Surrogate-model predictions

Zn on Mo's site next to interstitial Co in 2H-MoS2 [P63/mmc] was studied in ML-HSE06, where its E_bind (> 0 is attractive) for p-type limit, E_F = E_v equals 0.62 eV.
The B-Cd pair (B_In–Cd_Zn) in GaInO4Zn [No. 10] (an ordered alloy) was studied in estimated HSE06, where its E_bind (> 0 is attractive) for n-type limit, E_F = E_c equals 0.26 eV.
Within ML-HSE06, migration of the B interstitial in cuprite Cu2O [No. 224] (singly positive) is found to have a migration barrier of 1.07 eV.
Within surrogate HSE06, vanadium on the Si site adjacent to vanadium on the Si site in 4H-CSi is found to have an E_bind (> 0 is attractive) for vanadium_Si^• + vanadium_Si^• ⇌ (vanadium_Si-vanadium_Si)^•• of -0.3 eV.
The P-Se pair (P_Ga–Se_Sb) in zinc-blende GaSb [No. 216] was studied in surrogate HSE06, where its E_bind (> 0 is attractive) for P_Ga^× + Se_Sb^• ⇌ (P_Ga-Se_Sb)^• equals 0.69 eV.
The Cd-Y pair (Cd_Ga–Y_Ga) in zinc-blende GaP [No. 216] was studied in ML-HSE06 (remark: shallow levels aren't counted), where its (0/-) acceptor level below the conduction band equals 2.14 eV.
Within ML-HSE06, the F-La pair (F_O–La_Hf) in ferroelectric orthorhombic HfO2 (remark: shallow levels aren't counted) is found to have a (+/0) donor level above the valence band of 0.56 eV.
The Fe-vacancy pair (Fe_Al–V_N) in wurtzite AlN [No. 186] was studied in ML-HSE06 (remark: shallow levels aren't counted), where its (3+/2+) triple donor level above the valence band equals 0.39 eV.
The Mn-K pair (Mn_Mg–K_i) in B1 MgO was studied in estimated HSE06, where its E_bind (> 0 is attractive) for Mn_Mg^• + K_i^• ⇌ (Mn_Mg-K_i)^•• equals -0.21 eV.
Within ML-HSE06, the Na-O pair (Na_B–O_i) in cubic AsB [No. 216] is found to have an E_bind (> 0 is attractive) for E_F = E_v + E_g/2 of 0.77 eV.
Within ML-predicted HSE06, the Lu-Zr pair (Lu_Si–Zr_Si) in beta-N4Si3 is found to have an E_bind (> 0 is attractive) for E_F = E_v + E_g/2 of 0.02 eV.
Within ML-estimated r2SCAN, Rh-vacancy-assisted migration of Rh-site N in fcc Rh [No. 225] is found to have a migration barrier of 1.27 eV.
The Hf-Y pair (Hf_Si–Y_Si) in alpha-quartz O2Si [No. 154] was studied in estimated HSE06 (remark: shallow levels aren't counted), where its (0/-) acceptor level above the valence band equals 2.44 eV.
The P-W pair (P_B–W_B) in h-BN was studied in ML-estimated HSE06, where its E_bind (> 0 is attractive) for n-type limit, E_F = E_c equals 1.12 eV.
Within ML-estimated HSE06, interstitial F next to interstitial Ni in diamond cubic Si [Fd-3m] (remark: shallow levels aren't counted) is found to have a (+/-) transition level above the valence band of 0.73 eV.
The Mg-S pair (Mg_Zr–S_O) in monoclinic O2Zr was studied in ML-estimated HSE06, where its E_bind (> 0 is attractive) for n-type limit, E_F = E_c equals 0.72 eV.
Sc on Ga's site next to Zn on Ga's site in beta-Ga2O3 [C2/m] was studied in surrogate HSE06, where its E_bind (> 0 is attractive) for neutral defects equals 0.06 eV.
The F-Sr pair (F_O–Sr_Sc) in cubic O3Sc2 [No. 206] was studied in surrogate HSE06, where its E_bind (> 0 is attractive) for F_O′ + Sr_Sc′ ⇌ (F_O-Sr_Sc)′′ equals 0.17 eV.
Within ML-predicted HSE06, the O-Mn pair (O_Si–Mn_i) in N2OSi2 [No. 36] is found to have an E_bind (> 0 is attractive) for O_Si^× + Mn_i^• ⇌ (O_Si-Mn_i)^• of 3.38 eV.
Within estimated HSE06, the Cd-P pair (Cd_Sn–P_O) in romarchite (OSn) is found to have an E_bind (> 0 is attractive) for neutral defects of 0.58 eV.
The C-Nb pair (C_Ga–Nb_Ga) in zinc-blende AsGa was studied in ML-estimated HSE06 (remark: shallow levels aren't counted), where its (0/-) acceptor level above the valence band equals 1.21 eV.
B on Si's site next to P on Ge's site in zinc-blende SiGe [F-43m] (an ordered alloy) was studied in ML-HSE06, where its E_bind (> 0 is attractive) for p-type limit, E_F = E_v equals 0.3 eV.
Sn on Al's site next to interstitial Li in alpha-Al2O3 [R-3c] was studied in surrogate HSE06, where its E_bind (> 0 is attractive) for E_F = E_v + E_g/2 equals -0.36 eV.
Within estimated HSE06, the C-C pair (C_i–C_i) in α-GaN (remark: shallow levels aren't counted) is found to have a (+/0) donor level above the valence band of 1.75 eV.
Migration of the Re interstitial in zircon-type HfO4Si [No. 141] (doubly positive) was studied in ML-HSE06, where its migration barrier equals 1.43 eV.
Within ML-predicted HSE06, the Be-Zn pair (Be_C–Zn_C) in C [No. 227] (remark: shallow levels aren't counted) is found to have a (-/2-) double acceptor level above the valence band of 3.46 eV.
Within ML-predicted HSE06, Si on Y's site next to interstitial Ni in cubic Y2O3 [Ia-3] (remark: shallow levels aren't counted) is found to have a (-/2-) double acceptor level above the valence band of 5.03 eV.
Within ML-r2SCAN, Na migration by the vacancy mechanism in Ge [Fd-3m] (diamond-cubic, on Ge's site, paired with a vacancy of Ge, charge -2) is found to have a migration barrier of 1.84 eV.
The Li-Nb pair (Li_Sn–Nb_Sn) in rutile O2Sn was studied in ML-predicted HSE06, where its E_bind (> 0 is attractive) for Li_Sn′′ + Nb_Sn^• ⇌ (Li_Sn-Nb_Sn)′ equals 1.68 eV.
The Ca-Te pair (Ca_In–Te_O) in cubic In2O3 was studied in ML-predicted HSE06, where its E_bind (> 0 is attractive) for Ca_In′ + Te_O^•••• ⇌ (Ca_In-Te_O)^••• equals 2.43 eV.
The C-Na pair (C_Ti–Na_i) in anatase (O2Ti) was studied in ML-HSE06 (remark: shallow levels aren't counted), where its (2+/+) double donor level above the valence band equals 0.67 eV.
Within ML-estimated HSE06, Sc on Zn's site next to Sn on Zn's site in wurtzite ZnO [P63mc] (remark: shallow levels aren't counted) is found to have a (3+/2+) triple donor level above the valence band of 1.92 eV.